Within ML-r2SCAN+rVV10, monoclinic Sc12NiBi3Te6Se7 [No. 10] is found to have a bulk modulus of 58 GPa.
monoclinic Ac4Mn5Si4O22 [No. 12] was studied in ML-r2SCAN+U, where its bulk modulus equals 129 GPa.
Within ML-r2SCAN, monoclinic AgTe [No. 15] is found to have a bulk modulus of 37 GPa.
Within ML-r2SCAN, tetragonal OW4Mo5 [No. 123] is found to have a bulk modulus of 288 GPa.
Within ML-r2SCAN, tetragonal Mg3HfAu4 [No. 139] is found to have a bulk modulus of 105 GPa.
rhombohedral La2AgAl9 [No. 166] was studied in ML-r2SCAN, where its bulk modulus equals 75 GPa.
orthorhombic Sr2NiTiPt5 [No. 36] was studied in ML-r2SCAN, where its bulk modulus equals 114 GPa.
Within ML-r2SCAN, tetragonal Ti7Zn2Ni7Pd8 [No. 97] is found to have a bulk modulus of 185 GPa.